# Learned estimates of DFT results

ML-r²SCAN+rVV10 predicts that a (10-13) slab of Si1 Sn1 Te3 (P-31m) has an electron work function of 4.87 eV.

ML-RPBE gives a (001) slab of Ge2 Ni2 Np2 Rh1 Si3 (P2$_1$/m) a RPBE adsorption energy of N of -0.81 eV.

ML-r²SCAN+U and HSE06 gives Cu2 F6 Si1 (Pa-3) an ε(0) of 5.85.

ML-r²SCAN+rVV10 gives TlSbAs2Se6 (P21) a conduction-band effective mass of 0.72 m₀.

ML-DFT-r2SCAN predicts that the amorphous HfSiO$_4$/TiSi interface, with 7 O/nm² at the interface (remark: a learned potential made the glass; this method failed a lab check) has an effective work function of 4.34 eV.

ML-DFT-r2SCAN predicts that a-La$_{0.79}$Si$_{0.21}$O$_x$ (remark: a learned potential made the glass) has a static dielectric constant of 21.7.

ML-DFT-r2SCAN predicts that Al1 Ga1 Mg1 N4 Si1 (I-42m) (remark: without LO-TO splitting) has a highest Γ-point phonon frequency of 826 cm⁻¹.

ML-DFT-r2SCAN gives Cs1 Se1 (Fm-3m) a ΔH$_f$ of -1.07 eV/atom.

ML-DFT-r2SCAN gives Fe4 In3 (Pmna) a predicted VBM–CBM gap of 0.00 eV.

ML-DFT-HSE06 gives a (310) slab of Ga2 Hg2 S5 (C2) (from the bulk band edges) a VBM depth below vacuum of 6.81 eV.

ML-r²SCAN+rVV10 predicts that amorphous hafnium lanthanum zirconium oxynitride (Hf$_{0.62}$La$_{0.3}$Zr$_{0.08}$O$_{1.003}$N$_{0.564}$) (remark: a learned potential made the glass) has a Young's modulus E of 122 GPa.

ML-DFT-r2SCAN predicts that the amorphous HfSiO$_4$/crystalline Re$_3$PtC$_4$ interface (remark: a learned potential made the glass) has an unrelaxed interfacial separation energy per unit area of 0.89 J/m^2.

an ML model of the study of adsorption in HSE06+D4 (starting from r²SCAN's structures) gives a (001) slab of Cu1 Hg1 Zr1 (Pnma) an OH adsorption energy (HSE06+D4) of -1.12 eV.

ML-r²SCAN+rVV10 with HSE06 band edges gives the tetragonal Cu$_2$CdSnS$_4$(001)/rhombohedral MgCN$_2$(01-12) interface a barrier height for holes going from Cu$_2$CdSnS$_4$ to MgCN$_2$ of 1.26 eV.

ML-DFT-r2SCAN predicts that amorphous SiO2/HfO2 with an oxide layer of 75% Ta and 25% La (remark: a learned potential made the glass; this method failed a lab check; the HfO2 is largely crystalline) has a gate threshold voltage shift of -0.264 V.

ML-TASK gives Ba1 Cu4 O11 Pb3 (P4$_2$/mmc) a predicted VBM–CBM gap of 0.04 eV.

ML-DFT-r2SCAN predicts that K2MgZnP2 (Ibam) has a high-frequency dielectric constant of 6.06.

ML-DFT-r2SCAN gives a (0001) slab of Ba3 Lu4 O9 (R-3m) (from the bulk band edges) a VBM depth below vacuum of 2.00 eV.

ML-r²SCAN+rVV10 predicts that amorphous Ge36Hf30Se34 (remark: a learned potential made the glass) has a Young's modulus E of 68 GPa.

ML-DFT-r2SCAN gives Ag2 Al3 Au1 Nb3 (P-62m) a ΔH$_f$ of -0.20 eV/atom.

ML-DFT-r2SCAN gives a (001) slab of La2 Sn3 (P-1) an electron work function of 3.41 eV.

ML-r²SCAN+rVV10 gives a (211) slab of Cd1 Fe1 In1 Se3 (I-42d) a VBM depth below vacuum of 5.28 eV.

ML-RPBE gives a (110) slab of Mo2 S2 Te4 W1 (I4$_1$/acd) a RPBE adsorption energy of H of -0.25 eV.

ML-DFT-r2SCAN predicts that Pt1 Sn2 (P2$_1$/c) has a bulk modulus K of 99 GPa.

ML-r²SCAN with HSE06 band edges gives F on O's site in MgCdO2 (Cm) (remark: further charges may be stable) a transition level ε(0/+1) measured from the VBM of 2.35 eV.

ML-r²SCAN with HSE06 band edges gives MoNi3 on c-BN(110) (remark: this method failed a lab check) a Schottky barrier Φ$_n$ of 3.02 eV.

ML-r²SCAN+rVV10 gives an orthorhombic Ru$_5$Si$_3$(010)/cubic CsPbCl$_3$(100) stack (remark: this method failed a lab check) an ideal work of separation (W$_{sep}$) of 0.95 J/m^2.

ML-DFT-r2SCAN predicts that a film of TiSb on AlP(001) has a γ$_{int}$ of 0.79 J/m^2.

ML-r²SCAN+rVV10 gives R-3c InBO3(10-14) on R-3m RbTmO2(0001) (remark: this method failed a lab check) an ideal work of separation (W$_{sep}$) of 0.39 J/m^2.

ML-r²SCAN+rVV10 predicts that a-Te$_{0.37}$Zr$_{0.31}$Si$_{0.16}$Pb$_{0.16}$O$_x$ (remark: a learned potential made the glass) has a Young's modulus E of 55 GPa.

ML-r²SCAN+rVV10 with HSE06 band edges predicts that an orthorhombic CuTe(001)/hexagonal AlN(0001)A stack (remark: this method failed a lab check) has a Schottky barrier Φ$_n$ of 2.38 eV.

ML-DFT-HSE06 gives a (110) slab of Lu(OH)$_2$I·2H$_2$O (C2/c) (from the bulk band edges) a VBM depth below vacuum of 6.97 eV.